Machine-learning estimates, not calculations

beta-Si3N4 (P63/m), missing Si atom paired with a Li_i interstitial by surrogate HSE06 (remark: shallow levels aren't counted) => transition level above valence band (-1/-2) 2.04 eV
4H-SiC, single Cl interstitial adjacent to one Cr atom in an interstitial position by ML-HSE06 (remark: shallow levels aren't counted) => location of ε(+1/0) above the valence band edge 2.24 eV